## R-3c AlF3(10-11) on I-4 ZnGa2S4(100)
ML-r²SCAN+rVV10 with HSE06 band edges results
valence band offset ΔEv (positive if lower in ZnGa₂S₄): -4.95 eV

## P6₃mc ZnO(11-20) on R-3m Sr₂NBr(10-11)
ML-r²SCAN+rVV10 with HSE06 band edges results
valence band offset ΔEv (positive if lower in Sr₂NBr): -1.77 eV

## Pm-3m LaAlO₃(110) on P3₂21 SiO₂(01-11), lattice match 3
ML-r²SCAN+rVV10 with HSE06 band edges results
valence band offset ΔEv (positive if lower in SiO₂): 1.48 eV

## Fm-3m MgS(100) on R-3 CaSnO₃(10-14), lattice match 3
ML-r²SCAN+rVV10 with HSE06 band edges results
valence band offset ΔEv (positive if lower in CaSnO₃): 1.80 eV